# Values estimated by a neural network for possibly hypothetical materials (not calculations)

At the ML-r²SCAN+rVV10 with HSE06 band edges level, an YH2(111) [Fm-3m]/CdSe(110) [F-43m] stack (remark: this method failed a lab check) shows a Schottky barrier to the conduction band of -0.36 eV. According to ML-r²SCAN+rVV10 with HSE06 band edges, I4/mmm CaO2(001) on R-3m Ca2AsI(10-14) has a band offset VBM(film) − VBM(substrate) of -2.30 eV.